Task: estimate the ML-r2SCAN+D3 result for amorphous germanium-silicon-selenium-sulfur (6 at.% Ge, 23 at.% Si, 25 at.% Se and 46 at.% S) (remark: a learned potential made the glass).
Answer: formation energy -0.43 eV/atom

Task: estimate the ML-r2SCAN+U result for Hg2MnTaO6 [P2/c].
Answer: bulk modulus 128 GPa